Estimates for ideal, clean interfaces

{"formula": "SrMg₂Sb₂(0001) [P3̄m1]/CuI(110) [F4̄3m]", "xc": "estimated r2SCAN+rVV10", "W_sep [J/m^2]": 0.53}
{"formula": "Sn(110) [I4₁/amd]/Sr(101̄1) [P6₃/mmc]", "xc": "estimated r2SCAN+rVV10", "W_sep [J/m^2]": 1.77}